Machine-learning estimates, not calculations

formula & theory & remark & work of separation [J m-2] \\
\hline
fcc Al (111) deposited on cubic CuCl (111)A & surrogate r2SCAN+rVV10 & this method failed a lab check: work of separation & 0.5 \\
Fm-3m Ca(111) on I4/mmm Na4OI2(001) & surrogate r2SCAN+rVV10 & this method failed a lab check: work of separation & 0.2 \\
R-3m TlSbTe2(0001) on R-3 SbI3(0001) & surrogate r2SCAN+rVV10 & - & 0.2 \\
cubic FeNi3 (100) deposited on ε-ZnO2H2 (101) & surrogate r2SCAN+rVV10 & this method failed a lab check: work of separation & 0.9 \\
orthorhombic MgTi2O5 (001) deposited on monoclinic MgV2O6 (001) & surrogate r2SCAN+rVV10 & - & 0.9 \\
fcc Au (111) deposited on cubic YB6 (111) & surrogate r2SCAN+rVV10 & - & 1.9 \\
Pm-3m ScAl3(111) on P63/mmc NbSe2(0001) & surrogate r2SCAN+rVV10 & - & 1.7 \\
L12 NbRh3 (100) deposited on tetragonal Zr3Te (100) & surrogate r2SCAN+rVV10 & - & 4 \\
P63/mcm Ti5Si3(10-10) on R-3m Ba3V2O8(0001) & surrogate r2SCAN+rVV10 & this method failed a lab check: work of separation & 0.9 \\
tetragonal Zr3Te (101) deposited on tetragonal Tb2O2Te (101) & surrogate r2SCAN+rVV10 & this method failed a lab check: work of separation & 1.8 \\
hexagonal Tc (0001) deposited on zinc-blende ZnTe (111)B & surrogate r2SCAN+rVV10 & this method failed a lab check: work of separation & 2.1 \\
orthorhombic ScGe2 (010) deposited on hexagonal Mg (10-10) & surrogate r2SCAN+rVV10 & - & 1.9 \\